Predictions of a model fitted to DFT (not simulated directly):

When the (01-1) surface of LiHo3Y3Al3Se14 [P1] is calculated with ML-r²SCAN+rVV10, the E_surf is 0.7 J/m2.

When Y2CoBi [P21/m] is calculated with ML-r2SCAN meta-GGA, the shear modulus is 35 GPa.

When O7 Pr2 Ti2 [Fd-3m, cubic] is calculated with ML-r2SCAN meta-GGA, the high-frequency dielectric constant is 5.6.

When ordered Sn0.5Ge0.5S [Pmn2_1, orthorhombic] is calculated with ML-r²SCAN+rVV10, the valence-band hole effective mass is 0.5 m_e.